Estimated by a model fitted to DFT

Task: estimate the ML-HSE06 result for the 1NN complex of N at a site normally held by O with K occupying one In site in cubic In2O3.
Answer: binding energy (attraction positive) for K_In(-2) + N_O(+3) → K_In–N_O(+1) 3.3 eV

Q: What does ML-HSE06 give for the nearest-neighbour configuration of substitutional Be on the Si site and substitutional Ni on the Zr site in zircon (ZrSiO4)?
A: The binding energy associated with Be_Si(0) + Ni_Zr(0) → Be_Si–Ni_Zr(0) is 1.24 eV.

Task: estimate the ML-estimated HSE06 result for one Mg atom in place of a host Ge atom with one Te atom in place of a host Ge atom as its nearest neighbour in Ge-I.
Answer: binding energy (positive if they attract) (Mg_Ge(-2) + Te_Ge(+2) → Mg_Ge–Te_Ge(0)) 1.54 eV

Task: estimate the ML-HSE06 result for F on N's site next to interstitial Na in wurtzite GaN in P63mc.
Answer: energy gain upon F_N(+2) + Na_i(+1) → F_N–Na_i(+3) -1 eV